## AcTaO₄ in I4₁/a, tetragonal
ML-r²SCAN results
formation energy: -3.5 eV/atom